compound	symmetry	functional	estimated E_gap with SO coupling [eV]
Ba6RhPd2	Pnnm	ML-r2SCAN meta-GGA	0.00
ScTiIrIn	P4mm	ML-r2SCAN meta-GGA	0.00
Zr8Ta12Ti5As5	P-3m1	ML-r2SCAN meta-GGA	0.00
Mg3CdS4	Pmn21	ML-HSE06 hybrid DFT	3.88